Estimates, from a fitted model

Columns: ML-estimated coefficient of thermal conductivity [W/(m K)]; ML-estimated highest zone-centre phonon frequency [cm^-1]; ML-estimated atomic volume Ω [Å³ per atom]
ordered Al<sub>0.25</sub>In<sub>0.75</sub>Sb: 5.3, 308, 32.6
CaAg4Sb2: 7.8, 172, 22.0
GaInB<sub>2</sub>O<sub>6</sub> [R-3]: 9, 1279, 9.45
Ir<sub>2</sub>PdMgO<sub>6</sub>: 8, 706, 10.79
CaAl2P2: 9, 436, 21.2
SmNiSe: 6.5, 219, 19.49
ErCsO<sub>2</sub>: 2.1, 478, 18.17
Na1.8K0.2GaAs2: 1.3, 269, 24.4
CuSeO4: 3.1, 937, 12.29
NiIn<sub>2</sub>O<sub>4</sub>: 7.1, 657, 12.01
Eu<sub>2</sub>BaSe<sub>4</sub>: 1.2, 187, 28.1
SrMgSiO4: 2.3, 990, 12.96
IrBi3 [Im-3]: 2.6, 155, 27.7
CoTiN: 12, 578, 10.05
Si3Rh: 17, 414, 14.54
Ca<sub>0.1</sub>Ba<sub>0.9</sub>O: 1.3, 305, 20.5
CuAsS<sub>2</sub>: 1.8, 374, 19.07
RhPt<sub>8</sub>Ni<sub>8</sub>: 64, 241, 13.16
CoBrO: 5.8, 628, 17.68
BiCuSB<sub>2</sub>: 4.2, 933, 16.41
Eu<sub>5</sub>Nd<sub>3</sub>O<sub>12</sub>: 3.6, 560, 15.27
Nb<sub>2</sub>Y<sub>4</sub>Na<sub>2</sub>Rb<sub>2</sub>O<sub>13</sub>: 1.5, 793, 15.00
InTi4Se8: 1.1, 313, 22.3
AgCsTe: 0.75, 129, 36.7